# Predictions of a model fitted to DFT for known or invented materials (not first-principles results)

Task: estimate the ML-r2SCAN meta-GGA result for amorphous Ga0.48Al0.43Ti0.09O0.906N0.426 (remark: a learned potential made the glass).
Answer: ΔE_f -2.13 eV atom⁻¹

Task: estimate the ML-r2SCAN+D3 result for amorphous Ge47Ga14S23Te16 (remark: a learned potential made the glass).
Answer: ΔE_f -0.14 eV atom⁻¹

Task: estimate the ML-r2SCAN meta-GGA result for amorphous (SiO2)0.86(Ta2O5)0.075(MgO)0.065 (remark: a learned potential made the glass).
Answer: ΔE_f -2.91 eV atom⁻¹

Q: What does ML-r2SCAN meta-GGA give for glassy SiO2–Sc2O3–Ta2O5–TiO2 (62.3 mol% SiO2, 19.5 mol% Sc2O3, 10.4 mol% Ta2O5, 7.8 mol% TiO2) (remark: a learned potential made the glass)?
A: The ΔE_f is -3.13 eV atom⁻¹.

Q: What does ML-r2SCAN meta-GGA give for amorphous Si58Sc42 oxide (remark: a learned potential made the glass)?
A: The ΔE_f is -3.20 eV atom⁻¹.

Q: What does ML-r2SCAN+D3 give for amorphous Ga11Si17Se72 (at.%) (remark: a learned potential made the glass)?
A: The ΔE_f is -0.33 eV atom⁻¹.

Q: What does ML-r2SCAN meta-GGA give for amorphous Si0.42Mg0.36Sc0.22O1.27N0.173 (remark: a learned potential made the glass)?
A: The ΔE_f is -2.85 eV atom⁻¹.

Task: estimate the ML-r2SCAN meta-GGA result for amorphous (SiO2)0.621(Ta2O5)0.297(La2O3)0.083 (remark: a learned potential made the glass).
Answer: ΔE_f -3.04 eV atom⁻¹

Q: What does ML-r2SCAN meta-GGA give for amorphous (MgO)0.626(SiO2)0.275(Al2O3)0.099 (remark: a learned potential made the glass)?
A: The ΔE_f is -2.95 eV atom⁻¹.

Q: What does ML-r2SCAN+D3 give for amorphous Sb27Te15Se40S18 (at.%) (remark: a learned potential made the glass)?
A: The ΔE_f is -0.08 eV atom⁻¹.

Q: What does ML-r2SCAN meta-GGA give for amorphous SiTiON (30.4 at.% Si, 3.8 at.% Ti, 61.3 at.% O and 4.6 at.% N) (remark: a learned potential made the glass)?
A: The ΔE_f is -2.78 eV atom⁻¹.

Q: What does ML-r2SCAN+D3 give for amorphous Ge15Te4Se81 (remark: a learned potential made the glass)?
A: The ΔE_f is -0.04 eV atom⁻¹.

Task: estimate the ML-r2SCAN meta-GGA result for amorphous (SiO2)0.568(Al2O3)0.21(SrO)0.198(Y2O3)0.025 (remark: a learned potential made the glass).
Answer: ΔE_f -3.12 eV atom⁻¹

Q: What does ML-r2SCAN+D3 give for amorphous Si16Ga21Bi7Se56 (remark: a learned potential made the glass)?
A: The ΔE_f is -0.43 eV atom⁻¹.

Task: estimate the ML-r2SCAN+D3 result for amorphous Ge42Sb20Se24S14 (at.%) (remark: a learned potential made the glass).
Answer: ΔE_f -0.06 eV atom⁻¹

Q: What does ML-r2SCAN meta-GGA give for amorphous Si0.79Al0.21O1.378N0.345 (remark: a learned potential made the glass)?
A: The ΔE_f is -2.50 eV atom⁻¹.